Crystal & Space group & Case & Theory & Ionization energy [eV] \\
\hline
HfPN3 & C2/c & (22-1) surface, from the bulk band edges & ML-r²SCAN & 6.50 \\
(0 1 0)-oriented RbBiSiO4 surface & P2_1/c, #14 & from the bulk band edges & ML-r2SCAN+rVV10 & 5.79 \\
(1 0 1)-oriented ZnBeTe2 surface & I-42d, #122 & from the bulk band edges & ML-HSE & 5.81 \\
(2 1 1)-oriented Sr20Ta8O39 surface & P1, #1 & from the bulk band edges & ML-r2SCAN+U & 2.28 \\
(2-1-13)-oriented LaBi7Sc8O24 surface & R3, #146 & from the bulk band edges & ML-HSE & 6.47 \\
CrGa4Fe3O12 & Cm & (111) surface, from the bulk band edges & ML-r²SCAN & 6.25 \\
CaGa2AlON3 & P63mc & (10-11) surface, from the bulk band edges & ML-HSE & 5.10 \\
(1 0 0)-oriented Ca2MgBr6 surface & C2/m, #12 & from the bulk band edges & ML-HSE & 8.11 \\
(0 0 1)-oriented Na2ScCrS4 surface & P2/m, #10 & from the bulk band edges & ML-HSE & 2.98 \\
(01-12)-oriented Zn2GaNi3B12MoO26 surface & P3m1, #156 & from the bulk band edges & ML-r2SCAN+U & 6.05 \\
(1 1 0)-oriented Na5SiO4 surface & Pnnm, #58 & from the bulk band edges & ML-r²SCAN & 2.56 \\
(0 1 3)-oriented ordered Cs1.5Rb1.5PO4 surface & Pnma, #62 & from the bulk band edges & ML-HSE & 4.50 \\